Estimates, from a fitted model

Table. ML-estimated band gap [electron volts].
Bi2Se2.37S0.63, 0.40
SrMnN3, 0.9
Cd8Au5O15F, 2.1
Zn0.01Al0.99Sb0.99Te0.01, 1.7
Ge0.05Pb0.95Se0.9S0.1, 0.27
BaRhS2F, 1.4
Se0.97Pr0.03, 1.7
K4(BSe5)3, 2.3
GaCl0.45I2.55O9 (P63), 4.2
W0.4Mo0.6Se2, 1.6
Ni6Ge6O24H12 (R-3), 4.1
KRbZnS2, 3.7
Nb2PdS6 (C2/m), 0.8
Ce3Ga9H4S20, 2.7
AgEuSe3Tm (Cmcm), 1.8
Na4MgSi2Se5.98O0.02, 2.9
Ge5I6Cl8, 3.4
Eu4P3O4, 0.78
Er4MnW6O25, 2.9
PrOF, 5.6
TeSi, 1.0
Zn2H4PbO5, 3.6
As0.7Nb0.3Se2, 1.1
Eu4BiSbS9, 1.3
PAg(IO4)2, 3.1
K6Cd5Sn3S14, 2.7
Bi2Cl0.8Br0.2IO2, 1.9
ZnCu2Sn0.29Ge0.71S4, 1.9
Cd0.98Ba0.02S, 2.5
BeAg2SnTe4, 0.9
Ga2BAs, 1.3
Sn3MoO6, 2.3